Surrogate-model predictions

estimated r2SCAN+rVV10 predicts that Fm-3m RaF2(111) on F-43m GaSb(111)B has a separation work of 0.92 J/m^2. estimated r2SCAN+rVV10 predicts that Pnma PtSi(100) grown on P-3m1 TiSe<sub>2</sub>(0001) has a separation work of 0.86 J/m^2. estimated r2SCAN+rVV10 gives Pm-3m KMgH<sub>3</sub>(110) grown on Pnma CaSnO<sub>3</sub>(100) a separation work of 2.34 J/m^2. estimated r2SCAN+rVV10 gives P-3m1 MgO<sub>2</sub>H<sub>2</sub>(0001) grown on P-6m2 GaSe(0001) a separation work of 0.19 J/m^2.